Na2MnGeSe4 in I-4 | ML-r2SCAN+rVV10 | shear elastic modulus 7.4 GPa
Pt6Al5 in P21/m, Pt and Al on each other's sites, charge: 0 | ML-r²SCAN | antisite pair formation energy (nearby sites) 1.94 eV
amorphous In54Si27W19 oxide | ML-r2SCAN+rVV10 (remark: a learned potential made the glass) | Young's modulus of elasticity 77 GPa
Ia-3 Lu2O3(100) on Fd-3m Si(100) | ML-r2SCAN+rVV10 with HSE06 band edges | VBM of the film relative to the substrate -3.21 eV
rhombohedral CeNi(BO3)2 in R-3, rhombohedral | ML-r2SCAN+U | shear elastic modulus 59 GPa
monoclinic TlWO4 in C2/c, monoclinic | ML-r2SCAN+U | hole mass 1.92 mₑ
amorphous TiO2-doped SiO2 (19 mol% TiO2) | ML-HSE (remark: a learned potential made the glass) | estimated E_gap (incl. tail states) 5.16 eV
orthorhombic CaGe2O5 in Cmcm, orthorhombic | ML-DD-r2SCANH with spin-orbit coupling | estimated band-gap energy 5.67 eV
Ac2O3 in R-3c | ML-r2SCAN and PBEsol+U | electronic dielectric constant 4.23
Ag3Cu3Cd3Sb4S12 in R3, temperature: 300 | ML-r²SCAN | average lattice thermal conductivity κL at 300 K without isotope scattering (Boltzmann transport equation, r2SCAN) 0.79 W/m·K
amorphous Sc2O3-Al2O3-SiO2 (molar ratio 31.2:25:43.8) | ML-HSE (remark: a learned potential made the glass) | estimated E_gap (incl. tail states) 5.47 eV
hexagonal BeWN2 in P6_3mc, hexagonal, H in an interstitial position (H_i) | an ML model of the study of a defect (r2SCAN, against HSE06's band edges) (remark: further charges may be stable) | defect formation energy at mid-gap under the most favorable growth conditions 3.10 eV
Sr(111) on AlF3(11−20) (rhombohedral trifluoride structure) | ML-r2SCAN+rVV10 with HSE06 band edges | Schottky barrier to the conduction band 1.92 eV
tetragonal Hg3SiP2S2 in P-4m2, tetragonal | ML-r²SCAN | estimated band-gap energy 0.35 eV
Yb3Au2N5 in Fdd2 | ML-r²SCAN (remark: without LO-TO splitting) | highest-frequency Γ mode without LO–TO splitting 791 1/cm
hexagonal Mg(0001) deposited on cubic Cu3VS4(110) | ML-r2SCAN+rVV10 with HSE06 band edges (remark: this method failed a lab check) | Schottky barrier to the conduction band 0.59 eV
CdTcCl6 in P-31m, (2-1-11) surface | ML-r2SCAN+rVV10 | surface energy γ 0.22 J/m^2
hexagonal NbN(10-10) deposited on hexagonal ZnO(11-20) | ML-r2SCAN+rVV10 with HSE06 band edges (remark: this method failed a lab check) | Schottky barrier to the conduction band 0.27 eV
amorphous Te28Ge25Si24Se23 | ML-r2SCAN+rVV10 (remark: a learned potential made the glass) | Young's modulus of elasticity 27.2 GPa
La2Cr4O11 in R-3m, Cl on O's site | ML-DD-RSH-CAM (remark: further charges may be stable) | (+/0) donor level above the valence band 1.16 eV
trigonal TbZr2NiRu2 in P-3, trigonal, (0001) slab | ML-r²SCAN | E_vac − EF 3.02 eV
monoclinic Sr3HfSc2N13 in P2/m, monoclinic | ML-r²SCAN | estimated band-gap energy 0.00 eV
Ni5Ir3 in I4/mmm, (001) surface | ML-r²SCAN | surface energy γ 2.56 J/m^2
rhombohedral Na3Y3Sb4Te6S6 in R-3m, rhombohedral | ML-HSE | electronic dielectric constant 10.0
tetragonal NiZrO3 in P4/nmm, tetragonal, (112) slab | ML-r²SCAN | E_vac − E_VBM 5.86 eV
hexagonal RbCdCl3 in P6_3/mmc, hexagonal, Li-for-Cd substitution (Li_Cd) | ML-DD-RSH-CAM (remark: further charges may be stable) | acceptor ionization energy (0/−) 2.10 eV
trigonal C6I2Cl4 in P3, trigonal | ML-r2SCAN+rVV10 | heat of formation 0.06 eV per atom
monoclinic PbGeO4 in P2/c, monoclinic | ML-r2SCAN+rVV10 | bulk elastic modulus 184 GPa
triclinic C9H10IReO2 in P-1, triclinic | ML-r2SCAN+rVV10 | hole mass 13.8 mₑ
LiWAs in F-43m | ML-r2SCAN+rVV10 | estimated band-gap energy 0.00 eV
Y0.6B0.4O1.29N0.14/GaN | ML-r2SCAN with hybrid band edges (remark: a learned potential made the glass; this method failed a lab check) | conduction band offset (insulator minus the semiconductor) 2.23 eV
tetragonal SiS2 in I-42d, tetragonal, Bi-for-Si substitution (Bi_Si), in the growth environment that most promotes this defect | ML-r2SCAN with HSE06 band edges (remark: further charges may be stable) | energy of defect formation with the Fermi level at the gap centre 1.62 eV